Estimates, from a fitted model

compound | ML-estimated energy gap [eV]
Cs3Ce6Ti2Cu4S16 1.20
K3La2AsSe11 1.80
Li0.64ZnCu1.36SnS4 1.71
Co0.5Mg0.5Cr2O4 2.77
AgAlSiTe4 1.72
FeGa2.9Al0.1 0.41
HoKO2 5.96
In4CdSb4S 0.36
C4H19Cs19Hg7O4Se19 2.25
K2Ag3As3Se7 1.80
Sr0.9Ba0.1O 5.28
Ta1.9V0.1O5 3.93
In1.7Ga0.02As0.26S3 2.22
Al3Na10F19 10.36
LiBi3F2O4 3.34
GaTmO3 4.89